Surrogate-model predictions

* α-quartz SiO2, nearest-neighbour pair of the F interstitial and a vacant O site: ML-predicted HSE06 pair binding energy (v_O(+2) + F_i(-1) → v_O–F_i(+1)) 4.79 eV
* baddeleyite-type HfO2, Ni substituting for Hf in the first coordination shell of the Li interstitial: ML-predicted HSE06 binding energy (positive if they attract) (Ni_Hf(-2) + Li_i(+1) → Ni_Hf–Li_i(-1)) 1.27 eV